ML-r2SCAN meta-GGA predicts that triclinic MoAl15Ge16Si31N (P1) has an incompressibility of 86 GPa.

ML-r2SCAN meta-GGA predicts that a-Si0.66Al0.28Sc0.06O1.4N0.287 (remark: a learned potential made the glass) has an estimated electronic band gap taking tail states into account of 3.52 eV.

ML-r2SCAN meta-GGA predicts that the (001) surface plane of tetragonal CaZnW2O8 (I-4) has an adsorption energy of CH3 calculated with the r²SCAN functional of 1.36 eV.

ML-r2SCAN meta-GGA gives Ti3Ca in contact with hafnium oxide (remark: a learned potential made the glass) a work per unit area to separate the interface without relaxation of 3.22 J m-2.

ML-r2SCAN with HSE06 band edges predicts that yttrium at the lanthanum position (Y_La) in cubic La2Te3 (Ia-3) (at the allowed chemical potentials that minimize its formation energy) (remark: further charges may be stable) has an E_form (EF at midgap) of 0.10 eV.

ML-r2SCAN meta-GGA predicts that orthorhombic Na10Be2Cd3Si5Se20 (Pmn2_1) (remark: without LO-TO splitting) has a highest Γ-point phonon frequency of 552 cm⁻¹.

ML-r2SCAN with HSE06 band edges predicts that sulfur at the phosphorus position (S_P) in tetragonal BaGe2P2 (P4_2mc) (remark: further charges may be stable) has an ε(+1/0) − Ev of 1.19 eV.

ML-r2SCAN meta-GGA predicts that Nd3O3(PO4) (C2/m) (temperature: 300) has an average lattice thermal conductivity κL at 300 K without isotope scattering (Boltzmann transport equation, r2SCAN) of 2.81 W m⁻¹ K⁻¹.

ML-r2SCAN meta-GGA predicts that orthorhombic BaMgRu3 (Cmcm) has an ωp of 3.03 eV.

ML-r2SCAN meta-GGA predicts that tetragonal Y2RuGa4Ge2 (I4/mmm) has a G of 45.3 GPa.

ML-r2SCAN meta-GGA predicts that triclinic Fe4Mn6Sb11Te9 (P1) has an incompressibility of 48.4 GPa.

ML-r2SCAN meta-GGA predicts that monoclinic FrCsAt2Au2 (P2_1/c) has an ε∞ of 4.70.

ML-r2SCAN meta-GGA predicts that the (20-1) surface plane of monoclinic Pd6PtAu (C2/m) has a work function Φ of 5.13 eV.

ML-r2SCAN meta-GGA predicts that AlAg on amorphous Al2O3 (remark: a learned potential made the glass; this method failed a lab check) has an effective gate work function φm,eff of 3.77 eV.

ML-r2SCAN+rVV10 gives a-(ZrO2)0.92(SiO2)0.08 (remark: a learned potential made the glass) a per-atom formation energy of -3.61 eV per atom.

ML-DFT (PBEsol) gives rhombohedral LiMgTi2RuC2O3 (R3m) a bulk resistivity at room temperature of 59 micro-ohm cm.

ML-r2SCAN meta-GGA predicts that hexagonal ScNi3Ga2 (P6_3/mmc) has an incompressibility of 145 GPa.

ML-r2SCAN with HSE06 band edges gives a fluorine-on-arsenic antisite (F_As) in tetragonal SrZnAsF (P4/nmm) (remark: further charges may be stable) an ε(+1/0) − Ev of 0.55 eV.

ML-r2SCAN meta-GGA predicts that monoclinic Ru2SbAs3 (Pm) has an estimated band gap Eg of 0.10 eV.

ML-r2SCAN meta-GGA gives the (001) surface plane of monoclinic Sc2NiGe2 (C2/m) a work function Φ of 3.86 eV.

ML-r2SCAN+rVV10 predicts that amorphous Ge24As21S55 (remark: a learned potential made the glass) has a density of 3.16 g cm⁻³.

ML-r2SCAN and HSE06 predicts that tetragonal BiInF4 (I4_1/amd) has an ε∞ of 3.69.

ML-RPBE predicts that the (0001) surface plane of rhombohedral Tb6Zn2Fe9Pd (R-3m) has an O adsorption energy (RPBE) of -1.99 eV.

an ML model of a learned potential predicts that a-(Ta2O5)0.339(Y2O3)0.314(TiO2)0.347 has a density of 5.95 g cm⁻³.

ML-r2SCAN meta-GGA gives a pair of Si_Au and Au_Si antisite defects in cubic BaAuSi (P2_13) (charge: 0) a site-exchange energy for two neighboring atoms of 1.03 eV.

ML-r2SCAN+rVV10 gives the (120) surface of LiAlSe2 (Pna21) a γ_surf of 0.60 J m-2.

ML-r2SCAN+rVV10 gives triclinic Ra3La2Te4S3O12 (P-1) a G of 22.6 GPa.

ML-r2SCAN+rVV10 with HSE06 band edges predicts that PFeSb (100) (F-43m) covered by cubic Laves phase HfMo2 (100) (remark: this method failed a lab check) has a barrier height ΦBn of 0.60 eV.

ML-r2SCAN meta-GGA gives tetragonal SrInGaTe4 (P4/nbm) a r2SCAN electronic dielectric constant of 7.96.

ML-r2SCAN meta-GGA predicts that monoclinic Ba2LaRuO6 (P2_1/c) (remark: without LO-TO splitting) has a highest Γ-point phonon frequency of 733 cm⁻¹.

ML-r2SCAN with HSE06 band edges predicts that a nickel interstitial (Ni_i) in rhombohedral BaMg3(CO3)4 (R32) (at the allowed chemical potentials that minimize its formation energy) (remark: further charges may be stable) has an E_form (EF at midgap) of 3.48 eV.

ML-HSE06 hybrid DFT predicts that monoclinic TlBiGeS3 (P2_1/m) has an estimated band gap Eg of 1.20 eV.